Estimates, from a fitted model

# ML-estimated index of refraction; ML-estimated band gap energy [eV]; ML-estimated formation enthalpy [eV atom⁻¹]
TaSOF9 1.4 6.11 -2.52
Ba3EuB3O9 (P63cm) 1.8 3.34 -3.19
NH$_{4}$GeF$_{3}$ 1.5 6.11 -1.28
Na5MoO4As0.08N0.92 1.8 3.12 -1.65
NH$_{4}$CuF$_{3}$ 1.5 3.78 -1.21
MgCrO$_{5}$H$_{2}$ 1.8 2.76 -1.79
Ni$_{2}$Sb$_{3}$PO$_{12}$ 1.9 3.15 -1.70
Na$_{2}$Zn(ZrO$_{3}$)$_{2}$ (R-3) 1.9 4.68 -2.91
Ba6Co0.15Ni4.85O15 2.4 0.92 -2.03
Eu$_{2}$IN$_{2}$F 2.4 1.39 -2.03
Zn$_{2}$Ni(AsO$_{4}$)$_{2}$ (P-1) 1.8 3.77 -1.60
NH$_{4}$VSe$_{3}$ (Pbcm) 2.6 1.47 -0.41
Ag$_{3}$TiF$_{6}$ 1.7 3.20 -2.16
HgIF 2.2 2.68 -0.97
Sc$_{2}$Zn$_{7}$Cd$_{2}$Se$_{12}$ 2.6 2.32 -1.02
Ba2ZnBr6 1.8 5.27 -2.13